# Predictions of a model fitted to DFT for real and hypothetical materials (not simulated directly)

At the ML-r2SCAN+U and HSE06 level, Ca2MnS6W [P21/m, #11] shows a double refraction of 0.49.
According to ML-r2SCAN, of the electrons alone, at long wavelengths, BaZr7Al2Si14O46 [P-31m] has a double refraction of 0.03.
According to ML-HSE06, N3PbSn [C2, #5] has a double refraction of 0.61.
At the ML-HSE06 level, BaGeHgSe4 [Ama2, #40] shows a double refraction of 0.34.
At the ML-r2SCAN and r2SCAN+rVV10 level, O3SbTb [P-31c, #163] shows a double refraction of 0.11.
According to ML-HSE06, Na2PtSe2 [Cmc21, #36] has a double refraction of 0.82.
At the ML-r2SCAN, of the electrons alone, at long wavelengths level, HfK4O18Si6Sn [P63/m, #176] shows a double refraction of 0.01.
At the ML-r2SCAN+U, of the electrons alone, at long wavelengths level, Be3ClO12Rb4V3 [P-43n, #218] shows a double refraction of 0.00.